Estimated by a model fitted to DFT

- germanium, interstitial N next to interstitial O: ML-estimated HSE06 binding energy (positive if they attract) (N_i(0) + O_i(0) → N_i–O_i(0)) 1.01 eV
- anatase TiO2 in I41/amd, C_O-F_O pair: ML-predicted HSE06 (remark: shallow levels aren't counted) transition level above valence band (+5/+2) 3.05 eV